# Learned estimates of DFT results for possibly hypothetical materials

crystal & space group & system & functional & remark & result \\
\hline
amorphous As24S70Te6 & - & - & ML-r²SCAN with HSE06's shift & a learned potential made the glass; this method failed a lab check & estimated optical band gap (Tauc) 1.80 eV \\
Be5BO5N & P3m1 & - & ML-r2SCAN meta-GGA & - & shear modulus μ 192 GPa \\
Ca2HfO4 & I41/acd & O migration by the vacancy mechanism, charge: -2, path: the easiest & ML-HSE06 on a learned potential's paths & - & diffusion energy barrier 0.56 eV \\
Mg2S5Si2 & P21/c, monoclinic & - & ML-r²SCAN+rVV10 & - & hole effective mass mh* 1.47 m_e \\
BrClSn & Pnma, orthorhombic & - & ML-r²SCAN and r²SCAN+rVV10 & - & ε(0) 41.0 \\
BiOI monolayer contacted by TiTe2 & - & - & ML-r²SCAN+rVV10 & - & work per unit area to rigidly separate the interface 0.22 J/m² \\
amorphous P86As14 oxide & - & - & ML-r2SCAN meta-GGA & a learned potential made the glass & ε(0) 5.94 \\
C16H6Cl2N4 & P21/c, monoclinic & - & ML-r²SCAN+rVV10 & - & me* 4.3 m_e \\
K(110)/X2 oxyorthosilicate-structured Y2SiO5(001) interface & - & - & ML-r²SCAN+rVV10 & this method failed a lab check & separation work 0.57 J/m² \\
barium magnesium hydride Ba2MgH6 & P-3m1, trigonal & (10-10) surface & ML-r2SCAN meta-GGA & - & surface energy 0.61 J/m² \\
glassy Al23Zr6.3Ti4.8Si3O62.8 & - & - & ML-r2SCAN meta-GGA & a learned potential made the glass & ε(0) 12.1 \\
crystalline MoNbC2 on amorphous SiO2 & - & - & ML-r2SCAN meta-GGA & a learned potential made the glass; this method failed a lab check & effective metal work function 4.16 eV \\
junction between Ge0.625Si0.375 and Si0.3125Ge0.625Sn0.0625 grown on Si0.125Ge0.875(110) & - & - & ML-HSE06 + spin-orbit coupling & this method failed a lab check & valence band offset Ev(Si0.375Ge0.625) − Ev(Si0.3125Ge0.625Sn0.0625) -0.13 eV \\
AsBrZn2 & I-42d, tetragonal & - & ML-r²SCAN+rVV10 & - & shear modulus μ 15.6 GPa \\
TiTa2Mo intermetallic & P4/mmm, tetragonal & - & ML-r2SCAN meta-GGA & - & plasma frequency ωp 5.44 eV \\
cadmium indium gallium telluride CdInGaTe4 & I-4, tetragonal & (1 1 0) surface & an ML model of the study of adsorption in HSE06+D4 (starting from r²SCAN+rVV10's structures) & - & ΔE_H* (HSE06+D4) 0.52 eV \\
aluminum palladium hydride AlPdH3 & Pm-3m, cubic & (2 1 0) surface & ML-r2SCAN meta-GGA & - & workfunction 4.50 eV \\
junction between Ba0.5Sr0.5Sn0.25Ge0.75O3 and Ba0.5Pb0.5Sn0.25Ti0.75O3 grown on PbZr0.25Ti0.75O3(001) & - & - & an ML model of a dielectric-dependent hybrid + spin-orbit coupling & this method failed a lab check & conduction band offset Ec(Ba0.5Pb0.5Sn0.25Ti0.75O3) − Ec(Ba0.5Sr0.5Sn0.25Ge0.75O3) 1.40 eV \\
Pd(Au) alloy at 500 K & - & - & ML-r2SCAN meta-GGA & - & ΔG_seg at grain boundaries -0.17 eV \\
amorphous Ge34Sb17Ti49 & - & - & ML-r2SCAN meta-GGA & a learned potential made the glass & ε(0) 20.1 \\
NbP(101) on top of Rb2S5(001) & - & - & ML-r²SCAN+rVV10 with HSE06 band edges & this method failed a lab check & n-type Schottky barrier 1.48 eV \\
AuZn & Pnma & (010) surface & ML-r²SCAN+rVV10 & - & workfunction 4.72 eV \\
zinc aluminum oxide ZnAl3O5 & P21/c, monoclinic & paired Al-on-O and O-on-Al antisites, charge: 0 & ML-r2SCAN meta-GGA & - & formation energy of a close antisite pair 9.83 eV \\
Mo(H) alloy at 400 K & - & - & ML-r2SCAN meta-GGA & - & ΔG_seg at grain boundaries -0.94 eV \\